Surrogate-model predictions

monoclinic HfO2 [P21/c], Y on Hf's site next to interstitial O | ML-predicted hybrid DFT (HSE06) | binding energy (positive if they attract) (between neutral defects): 1.08 eV